Surrogate-model predictions

surrogate HSE06 run on m-HfO2, first-neighbour pair formed by the Ti_Hf substitutional defect and a single Ta atom replacing Hf finished: binding energy when E_F lies at the host's own trapped hole's level = -0.12 eV
ML-predicted HSE06 run on β-Si3N4, 1NN complex of C substituting for Si with As occupying one N site finished: binding energy (positive if they attract) (Fermi level at mid-gap) = 2.06 eV
ML-predicted HSE06 run on rutile SnO2, nearest-neighbor pair of a Fe atom at an interstitial site and La substituting for Sn finished: energy gain upon La_Sn(-1) + Fe_i(+1) → La_Sn–Fe_i(0) = 0.78 eV
estimated HSE06 run on β-Ga2O3, one Mo atom in place of a host Ga atom adjacent to the O interstitial (remark: shallow levels aren't counted) finished: 0/-1 level, VBM-referenced = 3.08 eV
ML-predicted HSE06 run on bulk hexagonal BN, B-on-N substitution and the As-on-B substitution on neighbouring sites finished: binding energy of the +2 complex = 2.31 eV
surrogate HSE06 run on α-Al2O3, first-neighbour pair formed by Zr substituting for Al and As occupying one Al site (remark: shallow levels aren't counted) finished: ε(-1/-2) above the valence band maximum = 6.86 eV
surrogate HSE06 run on α-quartz SiO2, substitutional Ge on the Si site as a nearest neighbour of Be at a site normally held by Si (remark: shallow levels aren't counted) finished: -1/-2 transition level relative to the CBM (downward) = 4.74 eV
ML-predicted HSE06 run on cubic Y2O3 (Ia-3), substitutional S on the O site and interstitial Co on neighbouring sites finished: binding energy of the complex formed via S_O(0) + Co_i(0) → S_O–Co_i(0) = 0.33 eV